ML estimates for known or invented materials (not simulated directly).

ML-HSE06+D3 run on Os₃TeI₆Br [P3m1] finished: E_form = -0.04 eV atom⁻¹
ML-r²SCAN run on Ca₂Sr₂TeS₃ [R3̄m] finished: E_form = -2.32 eV atom⁻¹